C22H34MnAs6O12 (P-1) | ML-r²SCAN+rVV10 | hole mass: 28 m_e
CaTiF5 (C2/c) | ML-r2SCAN | hole mass: 28 m_e
NbS2F2 (P-1) | ML-r²SCAN+rVV10 | hole mass: 4 m_e
YFeSbS6 (C2/m) | ML-r²SCAN+U | hole mass: 2.2 m_e
NaBaP (P63/mmc) | ML-r2SCAN | hole mass: 0.5 m_e
La6GaNO12 (Cmc2_1) | ML-r2SCAN | hole mass: 10 m_e
Zr3O3N2 (Cmcm) | ML-r2SCAN | hole mass: 1.3 m_e
CsGdMgSe3 (Cmcm) | ML-r²SCAN+rVV10 | hole mass: 1.2 m_e
Cs4RbCuO2Se (P4/mmm) | ML-r²SCAN+rVV10 | hole mass: 2.3 m_e
Na8Pd3PtF24 (P2/m) | ML-r²SCAN+U | hole mass: 16 m_e
C6Br2CaO4S (Pbcm) | ML-r²SCAN+rVV10 | hole mass: 4 m_e
N18H15BrO3 (P2_1) | ML-r²SCAN+rVV10 | hole mass: 17 m_e